Compound	Symmetry	Theory	Result
orthorhombic BaSi2O2N2	#60	ML-HSE06	estimated band gap E_g 4.52 eV
tetragonal CaSc2O	#129	ML-r2SCAN	shear modulus 38.6 GPa